Rough figures, taken from calculations and perturbed at random.

If approximate r2SCAN+rVV10 with HSE06 band edges is used for Pm-3m TmTl(111) on Pnma Ca2Sn(100) (remark: this method failed a lab check: a barrier's change between two metals on one substrate; 4f levels left out), the resulting hole barrier is 0.03 eV.
With exchange and correlation described by approximate r2SCAN+rVV10 with HSE06 band edges, the hole barrier for cubic Au(111) on top of rhombohedral LaAlO₃(11-20) (remark: this method failed a lab check: a barrier's change between two metals on one substrate) is 2.8 eV.
Here the hole barrier for PdCu₃/CdSe(10-10) (remark: this method failed its lab check) is given by approximate r2SCAN with HSE06 band edges as about 1.56 eV.
For FeMo on amorphous Al2O3 (remark: a learned potential made the glass; doubtful), we find the approximate r2SCAN with HSE06 band edges hole barrier to be about 4.11 eV.
The short answer is that the approximate r2SCAN with HSE06 band edges hole barrier for Au/GaN(000-1) (remark: this method failed its lab check) is about 2.40 eV.
The approximate r2SCAN+rVV10 with HSE06 band edges number for the hole barrier of orthorhombic HfSi₂(010) on top of orthorhombic KCuO₂(010) (remark: this method failed a lab check: a barrier's change between two metals on one substrate) is 2.2 eV.
The approximate r2SCAN+rVV10 with HSE06 band edges prediction for the hole barrier of monolayer GaSe on As(01-12) (remark: this method failed a lab check: a barrier's change between two contacts, against spectra) is 2.63 eV.
Result for the Ti₂CCl₂/1L α-In₂Se₃ (tetrahedral In down) junction (remark: this method failed a lab check: a barrier's change between two contacts, against spectra), approximate r2SCAN+rVV10 with HSE06 band edges level, hole barrier: about 0.43 eV.
Within approximate r2SCAN with HSE06 band edges, the hole barrier for HfSi₂/N-terminated diamond(110) (remark: this method failed its lab check) comes to 2.33 eV.
Next is NbB/AlGaN₂(000-1) (remark: this method failed its lab check), where approximate r2SCAN with HSE06 band edges puts the hole barrier at 3.46 eV.
In this work, the hole barrier for TaN/GaAs(001) (remark: this method failed a lab check: a barrier's change between two contacts on one III–V crystal; this method failed a lab check: a barrier's change between two nitrides or other such compounds on Si or Ge) at the approximate r2SCAN with HSE06 band edges level is 0.5 eV.
At the approximate r2SCAN+rVV10 with HSE06 band edges level, the hole barrier for I41/amd YSi2(001) on Fm-3m PbS(100) (remark: this method failed a lab check: a barrier's change between two metals on one substrate) is 0.6 eV.
Result for cubic ScAs(100) on top of hexagonal LaSeF(10-10) (remark: this method failed a lab check: a barrier's change between two metals on one substrate), approximate r2SCAN+rVV10 with HSE06 band edges level, hole barrier: 1.62 eV.
For WNi₄/Si(001) (remark: this method failed its lab check), the hole barrier at the approximate r2SCAN with HSE06 band edges level of theory is 0.53 eV.
The approximate r2SCAN+rVV10 with HSE06 band edges hole barrier for tetragonal Y₂BiO₂(101) on top of tetragonal CuBSe₂(110) (remark: this method failed a lab check: a barrier's change between two metals on one substrate) is 0.9 eV.
